# Surrogate-model predictions for real and hypothetical materials

The (201̄) face of HfMg₁₂Mn₄C₃N₆ (#12) was studied in ML-DFT-r2SCAN, where its O adsorption energy (r2SCAN) equals -1.87 eV. The (10-12) surface of HfZrSb2 (P-3m1) was studied in ML-RPBE, where its E_ads(O) from RPBE equals -2.40 eV. Within an ML model of the study of adsorption in HSE06 (starting from r2SCAN's structures), the (101̄2) face of ScPdP (#194) is found to have a HCOO adsorption energy (HSE06) of -3.07 eV. The (201) face of As₂O₅ (arsenic(V) oxide) (#12) was studied in ML-DFT-r2SCAN, where its H adsorption energy (r2SCAN) equals -0.31 eV. Within ML-RPBE, the (001) surface of AgCo2SbTe4 (I-42m) is found to have an E_ads(H) from RPBE of 0.42 eV. Within ML-RPBE, the (101) face of SrPtBa (#62) is found to have an E_ads(H) from RPBE of -0.42 eV. Within ML-RPBE, the (100) surface of NiS (Cmcm) is found to have an E_ads(H) from RPBE of 0.01 eV. Within an ML model of the study of adsorption in HSE06+D4 (starting from r2SCAN+rVV10's structures), the (001) surface of ZrS3 (P21/m) is found to have a H adsorption energy (HSE06+D4) of 1.08 eV. The (211) surface of AcIrGa (P213) was studied in ML-RPBE, where its *OH adsorption energy ΔE from RPBE equals -1.38 eV. The (201̄) face of La₂RhTe (#11) was studied in ML-BEEF-vdW, on RPBE's structures, where its H adsorption energy (BEEF-vdW) equals -0.62 eV. The (0001) face of Sr₂BeZnAg₃As₂ (#160) was studied in ML-RPBE, where its E_ads(S) from RPBE equals -1.37 eV. The (103) face of BeScVO₄ (#62) was studied in an ML model of the study of adsorption in HSE06 (starting from r2SCAN's structures), where its NH₃ adsorption energy (HSE06) equals -1.21 eV. Within an ML model of the study of adsorption in HSE06 (starting from r2SCAN+rVV10's structures), the (100) face of Ca₂Bi₂O₅ (#11) is found to have an adsorption energy E_ads of O at the HSE06 level of 2.97 eV. The (001) face of LaY₂Mg (#99) was studied in ML-RPBE, where its E_ads(N) from RPBE equals -2.64 eV. The (0001) face of SrC₆H (#187) was studied in ML-BEEF-vdW, on RPBE's structures, where its H adsorption energy (BEEF-vdW) equals -0.06 eV. The (115) face of YMgRh₄In₂ (#123) was studied in an ML model of the study of adsorption in HSE06 (starting from r2SCAN's structures), where its adsorption energy E_ads of O at the HSE06 level equals -0.27 eV. Within ML-RPBE, the (010) surface of La2SnBi (Cmcm) is found to have an E_ads(H) from RPBE of -0.17 eV. The (10-17) surface of V2PtC (R-3m) was studied in ML-RPBE, where its E_ads(O) from RPBE equals -1.30 eV. Within ML-RPBE, the (012) face of CaRhSn (#38) is found to have a *CO adsorption energy ΔE from RPBE of -1.92 eV. The (101̄0) face of Mn₅ZrC₆ (#164) was studied in ML-DFT-r2SCAN, where its C adsorption energy (r2SCAN) equals 2.11 eV. Within an ML model of the study of adsorption in HSE06 (starting from r2SCAN+rVV10's structures), the (210) face of ordered Hf₀.₈Ti₀.₂N (#215) is found to have a CO adsorption energy (HSE06) of -1.80 eV. Within an ML model of the study of adsorption in HSE06+D4 (starting from r2SCAN's structures), the (110) face of Mn₂RhSi (#216) is found to have an E_ads of CO (HSE06+D4) of -1.83 eV. Within ML-RPBE, the (110) surface of BaSiAs2 (I-42d) is found to have an E_ads(N) from RPBE of 0.32 eV. Within ML-RPBE, the (311) surface of ZrV2 (Fd-3m) is found to have an E_ads(H) from RPBE of -0.93 eV.